1. Tc$_{3}$GeAs$_{6}$ in #14, (10$\bar{4}$) surface plane: ML-r²SCAN+rVV10 surface energy 1.48 J/m²
2. Sr5Nb2O10 in Pc, (010) surface: ML-r²SCAN+rVV10 surface energy 1.10 J/m²